Machine-learning estimates (not simulated directly)

With ML-r²SCAN+U and HSE06, we obtain for MnCuF4 (I4_1/amd, No. 141) a phonon contribution to the static permittivity of 7.4.
Calculations on CaVSiO4(ONa) (P2_12_12_1, No. 19) with ML-r²SCAN+U and HSE06 yield a phonon contribution to the static permittivity of 7.4.
With ML-r2SCAN, we obtain for Li3AlF6 (Pna21) a phonon contribution to the static permittivity of 5.5.
Calculations on Pb2Si2CrO9 (P-1, No. 2) with ML-r²SCAN+U and HSE06 yield a phonon contribution to the static permittivity of 14.4.
With ML-r2SCAN, we obtain for caesium hydrogen sulphate (P2_1/c, No. 14) a phonon contribution to the static permittivity of 3.49.
Calculations on ZnCoIr4O8 (F-43m) with ML-r²SCAN+U and HSE06 yield a phonon contribution to the static permittivity of 3.48.
Calculations on Rb2MnSe2 (Ibam, No. 72) with ML-r²SCAN+rVV10 and HSE06 yield a phonon contribution to the static permittivity of 3.04.
Calculations on LiHf3Ti3AgO13 (C2/m) with ML-r2SCAN yield a phonon contribution to the static permittivity of 20.2.
With ML-r²SCAN+U and PBEsol+U, we obtain for Ba2Zn3Se5 (I-4m2, No. 119) a phonon contribution to the static permittivity of 8.5.
Calculations on BNT (Pmc2_1, No. 26) with ML-r2SCAN yield a phonon contribution to the static permittivity of 59.
Calculations on AgIr4GaS8 (F-43m, No. 216) with ML-r2SCAN yield a phonon contribution to the static permittivity of 1.05.
Calculations on SrCuYSe3 (P-1) with ML-r2SCAN yield a phonon contribution to the static permittivity of 7.9.